These calculated values have been blurred a little, so none is exact.

Approximate r2SCAN | Ge-vacancy-assisted migration of Ge-site Sr in rutile GeO2 (q=-6) (remark: The guest and the vacancy have formal charges of one sign, so they may repel, and be kept together only by the definition) | ΔE_m ([1 1 0] direction) | 2.23 eV
Density functional theory with approximate HSE06 puts the E_mig for 3D diffusion for As-vacancy-assisted migration of As-site N in zinc blende AlAs (q=+1) at about 2.80 eV.
We consider Li migration by the interstitial mechanism in La2O3 (P-3m1, hexagonal, charge +1) (remark: The lowest form's or the saddle's largest moves, in the smaller cell and then in HSE06, add up to over 0.8 Å, so HSE06's value is less sure), for which the approximate HSE06 migration barrier in the (0 0 1) plane is about 0.33 eV.
For Mo interstitial migration in 3C-CSi (q=0), the E_mig for 3D diffusion expected from approximate HSE06 is about 3.0 eV.
As for O-vacancy-assisted migration of O-site N in tetragonal OSn (q=+1), the migration barrier in the (0 0 1) plane with approximate HSE06 comes out at 0.74 eV.
Based on approximate r2SCAN, the ΔE_m ([0 0 1] direction) for K interstitial migration in orthorhombic N2OSi2 (q=+1) is estimated at about 1.02 eV.
According to approximate HSE06, the ΔE_m ([0 1 0] direction) for P interstitial migration in θ-Al2O3 (q=+5) (remark: r2SCAN's barrier changed by +0.41 eV from the smaller supercell to the larger, so it may not be converged in the cell's size; In r2SCAN a form with the displaced host atom further from the guest, or the host further rearranged, lies up to 0.6 eV below the lowest compact form) equals 2.49 eV.
For reference, the approximate HSE06 ΔE_m ([0 0 1] direction) for Cu interstitial migration in rutile O2Sn (q=+2, unpaired electrons: 1) is about 0.2 eV.
With exchange and correlation described by approximate HSE06, the ΔE_m ([0 0 1] direction) for Co migration by the interstitial mechanism in GeO2 (P42/mnm, rutile, charge +2, unpaired electrons: 1) (remark: By the program's test, r2SCAN's top is a crossing of two electronic states, and not a smooth saddle; If the spin changes on the way, to 3 unpaired electrons, the barrier in r2SCAN could be as low as 0.66 eV; If the spin changes on the way, to 3 unpaired electrons, the barrier in HSE06 could be as low as 0.41 eV) is 1.62 eV.
